Machine-learning estimates for known or invented materials (not first-principles results):

amorphous Ti<sub>14.7</sub>Ge<sub>14</sub>Si<sub>4.7</sub>O<sub>66.7</sub> by ML-r²SCAN+rVV10 (remark: a learned potential made the glass) => energy of formation from the elements -2.56 eV per atom